Calculated results with some random noise added

The V_O-V_O pair in θ-Al2O3 in C2/m was studied in approximate HSE06 (remark: v_O–v_O(+4) has rearranged away from the named sites; v_O–v_O(+4) may not be converged), where its energy gain upon v_O(+2) + v_O(+2) → v_O–v_O(+4) equals -0.72 eV.
A nearest-neighbor pair of titanium on the hafnium site and scandium at a hafnium site in monoclinic HfO2 was studied in approximate HSE06, where its pair binding energy at total charge -1 equals 0.16 eV.
The nearest-neighbour pair of an empty C lattice site and the V_C defect in 3C-SiC was studied in approximate HSE06, where its charge-conserving binding energy for v_C(+1) + v_C(+2) → v_C–v_C(+3) equals -0.04 eV.